Estimated by a model fitted to DFT

1. cubic ErMg(111)/tetragonal TiSb$_{2}$(112) interface: estimated r2SCAN+rVV10 work of separation 2.65 J/m²
2. cubic LaMg$_{3}$(110)/hexagonal V$_{2}$AlC(0001) interface: estimated r2SCAN+rVV10 work of separation 2.99 J/m²
3. TiC(110)/Rh(001) interface: estimated r2SCAN+rVV10 (remark: this method has passed no lab check, and failed one on pairs that react) work of separation 5.37 J/m²
4. cubic Co$_{2}$MnAl(111)/cubic Si(111) interface: estimated r2SCAN+rVV10 (remark: this method failed a lab check: work of separation) work of separation 4.75 J/m²
5. trigonal Ag$_{2}$F(01$\bar{1}$1)/rhombohedral CdCl$_{2}$(0001) interface: estimated r2SCAN+rVV10 (remark: this method failed a lab check: work of separation) work of separation 0.41 J/m²
6. orthorhombic Ga(111)/hexagonal C(0001) interface: estimated r2SCAN+rVV10 work of separation 0.37 J/m²
7. cubic NiSi$_{2}$(111)/tetragonal TaP(103) interface: estimated r2SCAN+rVV10 work of separation 1.86 J/m²
8. P63/mmc Lu(10-10) on Fm-3m AgCl(100): estimated r2SCAN+rVV10 (remark: this method failed a lab check: work of separation) work of separation 2.58 J/m²
9. tetragonal Zr$_{2}$Ni(101)/hexagonal C(0001) interface: estimated r2SCAN+rVV10 work of separation 1.2 J/m²
10. hexagonal Co(0001)/orthorhombic CoB(210) interface: estimated r2SCAN+rVV10 work of separation 4.27 J/m²
11. hexagonal MoN(10$\bar{1}$1)/rhombohedral InF$_{3}$(01$\bar{1}$2) interface: estimated r2SCAN+rVV10 (remark: this method failed a lab check: work of separation) work of separation 1.83 J/m²
12. cubic LaPb$_{3}$(111)/rhombohedral Ba$_{2}$BiSbO$_{6}$(0001) interface: estimated r2SCAN+rVV10 (remark: this method failed a lab check: work of separation) work of separation 1.13 J/m²